Predictions of a model fitted to DFT.

According to ML-r2SCAN+U and HSE06, BaNiAlF₇ in Cc has a largest thickness coupling k2 of 0.98 %.
At the ML-r2SCAN meta-GGA level, PrZn₂SbO₆ in R3 shows a largest thickness coupling k2 of 7.46 %.
According to ML-r2SCAN meta-GGA, La₃AgSnS₇ in P6₃ has a largest thickness coupling k2 of 7.70 %.
At the ML-r2SCAN meta-GGA level, K₂CdGeSe₂S₂ in Fmm2 shows a largest thickness coupling k2 of 1.12 %.